Calculated results with some random noise added

α-Al2O3 (space group R-3c), C on Al's site next to a vacancy of Al; approximate DFT-HSE06 (remark: C_Al–v_Al(-4) may not be converged; C_Al–v_Al(-5) may not be converged); (4-/5-) CTL above the VBM 6.88 eV
wurtzite AlN (space group #186), hafnium–hafnium complex (Hf_Al–Hf_Al); approximate DFT-HSE06; (+/0) CTL above the VBM 4.97 eV
hexagonal La2O3 (space group P-3m1), Hf on La's site next to Hf on La's site; approximate DFT-HSE06; (2+/0) CTL above the VBM 4.65 eV
monoclinic HfO2, indium–lutetium complex (In_Hf–Lu_Hf); approximate DFT-HSE06 (remark: the host may rearrange around In_Hf–Lu_Hf(0)); (0/2-) CTL above the VBM 1.53 eV
bixbyite In2O3, carbon–hafnium complex (C_O–Hf_In); approximate DFT-HSE06 (remark: the host may rearrange around C_O–Hf_In(+5); C_O–Hf_In(+5) may not be converged; C_O–Hf_In(+2) has rearranged away from the named sites); (5+/2+) CTL above the VBM 1.95 eV
4H-SiC (space group P63mc), Cl on C's site next to Si on C's site; approximate DFT-HSE06; (3+/2+) CTL above the VBM 2.15 eV
wurtzite GaN (space group #186), germanium–nitrogen complex (Ge_Ga–N_i); approximate DFT-HSE06; (2+/+) CTL above the VBM 0.92 eV
C (space group Fd-3m), N on C's site next to interstitial C; approximate DFT-HSE06; acceptor ionization energy (0/-) 3.62 eV